Estimates, from a fitted model

# ML-estimated mean atomic volume [Å³]; ML-estimated formation enthalpy [eV per atom]; ML-estimated polycrystalline Young's modulus [GPa]; ML-estimated melting point T_m [K]; ML-estimated volume modulus [GPa]
Nb$_3$Ni$_7$: 12.8 -0.28 224 1646 206
BeH$_2$Pb$_2$Br$_3$O$_2$: 19.8 -1.3 26.7 706 22.7
H$_{11}$NiC$_6$S$_3$Cl$_2$: 12.0 -0.14 16.6 418 11.7
Al$_3$In$_2$La$_3$O$_{12}$: 13.1 -3.2 178 2127 150
P2$_1$/c CrS$_2$: 16.5 -0.75 111 1352 59
VMnCsO$_3$F$_3$: 16.3 -2.7 41.6 974 26.7
CoCaSe$_2$O$_6$: 13.9 -1.6 70 1095 51
Fe$_2$GeO$_4$F$_2$: 11.3 -2.0 152 1297 115
VK$_2$AsO$_6$: 15.7 -2.1 42.5 924 29.7
CuErSe$_2$BrO$_6$: 16.1 -1.6 56 1071 37.9
In$_6$As$_2$Ru$_6$Se$_{15}$: 22 -0.47 69 1156 59
CdBiTe2Cl: 30 -0.53 38.1 865 32.4
Pd$_2$Er$_2$BaO$_7$F$_2$: 13.7 -2.5 121 1623 100
Cu$_4$LaP$_2$: 15.4 -0.58 132 1417 107
AlSrB$_3$O$_7$: 8.8 -3.1 286 1522 178
Ni$_6$In$_6$Sc: 16.6 -0.32 145 1330 118